These calculated values have been blurred a little, so none is exact.

The metastable (−2/−1) charge transition level above the VBM for Hf substituting for La next to Si substituting for La in hexagonal La2O3 (remark: Hf_La–Si_La(-2) has rearranged away from the named sites; the host may rearrange around Hf_La–Si_La(-2)), according to approximate PBE0, is 5.73 eV.
Checked the approximate DFT-HSE06 metastable (0/+1) charge transition level above the VBM for Zn on Ga's site next to a vacancy of As in zinc-blende GaAs (F-43m) and got -0.08 eV.
According to approximate DFT-r2SCAN, the metastable (0/+1) charge transition level above the VBM for Hf substituting for Si next to interstitial Li in low quartz (SiO2) equals about 5.50 eV.
Property: metastable (0/+1) charge transition level above the VBM; system: Al substituting for Zn next to a Ga vacancy in indium gallium zinc oxide (InGaZnO4) (No. 10, ordered alloy) (remark: the host may rearrange around Al_Zn–v_Ga(+1); Al_Zn–v_Ga can rearrange into a lower defect); approximate DFT-HSE06 value: about 1.50 eV.
If approximate DFT-r2SCAN is used for F substituting for O next to an Al vacancy in rhombohedral AlLaO3 (No. 167) (remark: the host may rearrange around F_O–v_Al(0)), the resulting metastable (−1/0) charge transition level above the VBM is about 0.3 eV.
With exchange and correlation described by approximate DFT-HSE06, the metastable (+1/+2) charge transition level above the VBM for Ge substituting for Al next to interstitial H in alpha-Al2O3 (No. 167) is about 5.18 eV.
For reference, the approximate DFT-r2SCAN metastable (+1/+2) charge transition level above the VBM for B substituting for Si next to a N vacancy in sinoite (Si2N2O) (remark: B_Si–v_N(+2) can rearrange into a lower defect; B_Si–v_N can rearrange into a lower defect) is about 0.5 eV.
For the metastable (+1/+2) charge transition level above the VBM for N on O's site next to Sr on Hf's site in monoclinic HfO2 (P21/c), the approximate DFT-r2SCAN value is about 1.34 eV.
Checked the approximate DFT-HSE06 metastable (−2/−1) charge transition level above the VBM for Mg on Zn's site next to interstitial O in InGaZnO4 (P2/m, an ordered alloy) and got 3.33 eV.
Within approximate DFT-HSE06, the metastable (−1/0) charge transition level above the VBM for an O vacancy next to interstitial H in hexagonal La2O3 (remark: the atom fills the vacancy) comes to about 5.14 eV.
Applied to Ca on Hf's site next to interstitial F in monoclinic HfO2 (P21/c) (remark: Ca_Hf–F_i can rearrange into a lower defect), approximate DFT-HSE06 gives the metastable (−3/−2) charge transition level above the VBM as 1.6 eV.
Going by approximate DFT-r2SCAN, the metastable (−1/0) charge transition level above the VBM for La substituting for Hf next to interstitial H in ordered Hf0.5Zr0.5O2 (No. 7, ordered alloy) should be 4.1 eV.
